Estimated by a model fitted to DFT

baddeleyite-type HfO₂, Al on the Hf site adjacent to Li on the Hf site by ML-estimated HSE06 (remark: shallow levels aren't counted) -> (0/+) CTL above the VBM 0.55 eV
beta-Si₃N₄ (P6₃/m, no. 176), C on the N site adjacent to K on the Si site by estimated HSE06 (remark: shallow levels aren't counted) -> (−/0) CTL above the VBM 1.87 eV
monoclinic ZrO₂ (P2₁/c, no. 14), Be on the Zr site adjacent to Mg on the Zr site by ML-HSE06 (remark: shallow levels aren't counted) -> (2−/−) CTL above the VBM 1.62 eV
HfZrO₄ (Pc, no. 7), Re on the Hf site adjacent to Si on the O site, alloy with ordered site occupancy by surrogate HSE06 (remark: shallow levels aren't counted) -> (3−/2−) CTL above the VBM 4.72 eV
InGaZnO₄ (P2/m, no. 10), As on the O site adjacent to a Ga-site vacancy, alloy with ordered site occupancy by estimated HSE06 (remark: shallow levels aren't counted) -> (+/2+) CTL above the VBM 1.73 eV
rhombohedral LaAlO3 (R-3c), vacancy of Al next to a vacancy of Al by ML-predicted HSE06 (remark: shallow levels aren't counted) -> (6−/4−) CTL above the VBM 1.74 eV
C (Fd-3m), N on C's site next to O on C's site by estimated HSE06 (remark: shallow levels aren't counted) -> (−/0) CTL above the VBM 3.42 eV
beta-Ga2O3 (C2/m), vacancy of Ga next to interstitial C by ML-estimated HSE06 (remark: shallow levels aren't counted) -> (−/0) CTL above the VBM 2.1 eV
rutile (TiO₂), As on the Ti site adjacent to Ba on the Ti site by surrogate HSE06 (remark: shallow levels aren't counted) -> (−/+) CTL above the VBM 1.02 eV
rutile SnO₂, N on the O site adjacent to Sr on the Sn site by surrogate HSE06 (remark: shallow levels aren't counted) -> (2−/+) CTL above the VBM 1.94 eV
zincite (ZnO), interstitial Co adjacent to interstitial H by surrogate HSE06 (remark: shallow levels aren't counted) -> (0/2+) CTL above the VBM 2.53 eV
4H-SiC, P on the Si site adjacent to a C-site vacancy by ML-HSE06 (remark: shallow levels aren't counted) -> (−/0) CTL above the VBM 2.29 eV
quartz (SiO₂) (P3₂21, no. 154), N on the O site adjacent to Na on the Si site by ML-estimated HSE06 (remark: shallow levels aren't counted) -> (2−/−) CTL above the VBM 4.41 eV
cubic Sc₂O₃ (Ia3̄, no. 206), C on the Sc site adjacent to Cu on the Sc site by ML-predicted HSE06 (remark: shallow levels aren't counted) -> (0/+) CTL above the VBM 1.62 eV
c-In₂O₃, P on the O site adjacent to interstitial N by estimated HSE06 (remark: shallow levels aren't counted) -> (+/2+) CTL above the VBM 2.15 eV
wurtzite GaN (P6₃mc, no. 186), Ga self-interstitial adjacent to the N self-interstitial by estimated HSE06 (remark: shallow levels aren't counted) -> (2+/3+) CTL above the VBM 0.34 eV